All results below come from a machine-learned surrogate that estimates what the named method would give; none is a calculation or measurement. Some random noise has been added.

Using ML-predicted r2SCAN meta-GGA, we find that the segregation energy (negative when the best interface site is more stable than a site inside the semiconductor) for substitutional Zn on the Si site sitting between the LaGa2 film and the Si(001) surface (remark: an idealized interface) is about -1.7 eV.
The table lists the ML-predicted r2SCAN meta-GGA segregation energy per atom (most stable interface position minus a position inside the semiconductor) for C at an interstitial site at the interface between VSi2 (CrSi2 type) and Ge(111) (remark: an idealized interface) as -3.9 eV.
If ML-predicted r2SCAN meta-GGA is used for an interface between Ti3Pt5 and Si(111) containing Sn on a host lattice site (remark: an idealized interface), the resulting interface segregation energy (referenced to the dopant inside the semiconductor, negative if the best interface site attracts it) is -0.7 eV.
The ML-predicted r2SCAN meta-GGA best-site segregation energy for Mo at an interstitial site sitting between the Ag film and the Ge(110) surface (remark: an idealized interface) is -1.5 eV.
With exchange and correlation described by ML-predicted r2SCAN meta-GGA, the segregation energy (best interface site versus semiconductor bulk, negative values favour pile-up) for substitutional Be at the Si(001) face beneath a layer of RhSi (remark: an idealized interface) is -1.81 eV.
What does ML-predicted r2SCAN meta-GGA give for the dopant segregation energy (best interface site relative to the semiconductor interior, negative if the interface is preferred) of Nb at an interstitial site located at the Si(110)/Er boundary (remark: an idealized interface)? -2.8 eV.
The table lists the ML-predicted r2SCAN meta-GGA dopant segregation energy for one Co atom in an interstitial position where CoSi meets Ge(111) (remark: an idealized interface) as -2.3 eV.
Within ML-predicted r2SCAN meta-GGA, the interfacial segregation energy for interstitial B in the interfacial region of Cr3Si/Si(110) (remark: an idealized interface) comes to -3.7 eV.
With the ML-predicted r2SCAN meta-GGA functional, the segregation energy (minimum dopant energy over interface sites minus its energy within the semiconductor) for P substituting for Si in the interfacial region of Ni/Si(001) (remark: an idealized interface) works out to -1.1 eV.
The predicted interfacial dopant segregation energy for an extra Ag atom between lattice sites at the interface between YPt2 (relaxed from COD 2310882) and Si(110) (remark: an idealized interface), using ML-predicted r2SCAN meta-GGA, is -1.3 eV.
Property: interface segregation energy (lowest-energy interface site minus semiconductor bulk site); system: the Sb_Si substitutional defect at the buried interface of Sb-covered SiGe(001) (remark: an idealized interface); ML-predicted r2SCAN meta-GGA value: -0.85 eV.
